- CdFrBr2F (#11): ML-r2SCAN+rVV10 shifted to the HSE06 gap lowest photon energy with direct absorption coefficient α_dir ≥ 1 μm⁻¹ 4.5 eV
- GaCsHP3O10 (#5): ML-r2SCAN shifted to the HSE06 gap lowest photon energy with direct absorption coefficient α_dir ≥ 1 μm⁻¹ 7.8 eV
- RuRb2F6 (#136): ML-r2SCAN shifted to the HSE06 gap lowest photon energy with direct absorption coefficient α_dir ≥ 1 μm⁻¹ 5.0 eV
- C13H15NO5 (#2): ML-r2SCAN+rVV10 shifted to the HSE06 gap lowest photon energy with direct absorption coefficient α_dir ≥ 1 μm⁻¹ 3.7 eV
- Ti4LaBa2NaO12 (#7): ML-r2SCAN shifted to the HSE06 gap + spin-orbit coupling lowest photon energy with direct absorption coefficient α_dir ≥ 1 μm⁻¹ 3.7 eV
- Cu2PtCl3 (#194): ML-r2SCAN+U+rVV10 shifted to the HSE06 gap lowest photon energy with direct absorption coefficient α_dir ≥ 1 μm⁻¹ 1.4 eV
- Er2W3O12 (#60): ML-r2SCAN shifted to the HSE06 gap lowest photon energy with direct absorption coefficient α_dir ≥ 1 μm⁻¹ 6.4 eV
- Sn3Mg2O8 (#186): ML-r2SCAN+U shifted to the HSE06 gap lowest photon energy with direct absorption coefficient α_dir ≥ 1 μm⁻¹ 4.2 eV
- RhAsSe (P213): ML-r2SCAN shifted to the HSE06 gap lowest photon energy with direct absorption coefficient α_dir ≥ 1 μm⁻¹ 1.9 eV
- BaSr2Cl3F3 (P4/nmm): ML-r2SCAN shifted to the HSE06 gap + spin-orbit coupling lowest photon energy with direct absorption coefficient α_dir ≥ 1 μm⁻¹ 7.1 eV
- Pa2SrNa2O7 (#139): ML-r2SCAN shifted to the HSE06 gap lowest photon energy with direct absorption coefficient α_dir ≥ 1 μm⁻¹ 5.6 eV
- Rb2Fe2O9P2 (#2): ML-r2SCAN+U shifted to the HSE06 gap lowest photon energy with direct absorption coefficient α_dir ≥ 1 μm⁻¹ 4.2 eV
- C14H28CoNa2O20 (#2): ML-r2SCAN+U shifted to the HSE06 gap lowest photon energy with direct absorption coefficient α_dir ≥ 1 μm⁻¹ 4.1 eV
- HfAsO4F (#12): ML-r2SCAN shifted to the HSE06 gap lowest photon energy with direct absorption coefficient α_dir ≥ 1 μm⁻¹ 7.0 eV
- Sr3PbSe4 (Pmmm): ML-r2SCAN shifted to the HSE06 gap + spin-orbit coupling lowest photon energy with direct absorption coefficient α_dir ≥ 1 μm⁻¹ 1.9 eV
- TlK2F3 (#194): ML-r2SCAN+U shifted to the HSE06 gap lowest photon energy with direct absorption coefficient α_dir ≥ 1 μm⁻¹ 5.0 eV
- C17H15NO3 (P-1): ML-r2SCAN+rVV10 shifted to the HSE06 gap lowest photon energy with direct absorption coefficient α_dir ≥ 1 μm⁻¹ 3.4 eV
- Ca4PbPt4O11 (P-1): ML-r2SCAN shifted to the HSE06 gap lowest photon energy with direct absorption coefficient α_dir ≥ 1 μm⁻¹ 2.3 eV
- Sr4AsPBr2 (#10): ML-r2SCAN+rVV10 shifted to the HSE06 gap lowest photon energy with direct absorption coefficient α_dir ≥ 1 μm⁻¹ 2.2 eV
- IrBaF6 (#148): ML-r2SCAN shifted to the HSE06 gap lowest photon energy with direct absorption coefficient α_dir ≥ 1 μm⁻¹ 2.2 eV
- InBiY2O7 (#74): ML-r2SCAN shifted to the HSE06 gap lowest photon energy with direct absorption coefficient α_dir ≥ 1 μm⁻¹ 2.9 eV
- ZrCs2I6 (#225): ML-r2SCAN+rVV10 shifted to the HSE06 gap lowest photon energy with direct absorption coefficient α_dir ≥ 1 μm⁻¹ 2.8 eV
- NpFr2CsO5 (#71): ML-r2SCAN shifted to the HSE06 gap + spin-orbit coupling lowest photon energy with direct absorption coefficient α_dir ≥ 1 μm⁻¹ 3.1 eV
- InGaSrCl6 (#163): ML-r2SCAN+rVV10 shifted to the HSE06 gap lowest photon energy with direct absorption coefficient α_dir ≥ 1 μm⁻¹ 3.9 eV
- C18H22I4Hg2S2 (#2): ML-r2SCAN+rVV10 shifted to the HSE06 gap lowest photon energy with direct absorption coefficient α_dir ≥ 1 μm⁻¹ 3.5 eV
- α-KB3H8: ML-r2SCAN shifted to the HSE06 gap lowest photon energy with direct absorption coefficient α_dir ≥ 1 μm⁻¹ 7.5 eV
- K2ZnScF7 (Imm2): ML-r2SCAN shifted to the HSE06 gap lowest photon energy with direct absorption coefficient α_dir ≥ 1 μm⁻¹ 8.2 eV
- InBiSr2Te5 (#36): ML-r2SCAN+rVV10 shifted to the HSE06 gap lowest photon energy with direct absorption coefficient α_dir ≥ 1 μm⁻¹ 1.7 eV
- RbSr4B3O9 (#40): ML-r2SCAN shifted to the HSE06 gap lowest photon energy with direct absorption coefficient α_dir ≥ 1 μm⁻¹ 6.7 eV
- BaCa2ZrGe3O14 (P-31c): ML-r2SCAN shifted to the HSE06 gap lowest photon energy with direct absorption coefficient α_dir ≥ 1 μm⁻¹ 4.8 eV
- LaGeNbO6 (C2): ML-r2SCAN shifted to the HSE06 gap lowest photon energy with direct absorption coefficient α_dir ≥ 1 μm⁻¹ 5.1 eV
- C25H28N2O12S2 (#1): ML-r2SCAN+rVV10 shifted to the HSE06 gap lowest photon energy with direct absorption coefficient α_dir ≥ 1 μm⁻¹ 3.7 eV